# Predictions of a model fitted to DFT (not first-principles results)

When ScMoGe2 (Pnma) is calculated with ML-r²SCAN, the estimated E_gap is 0.00 eV.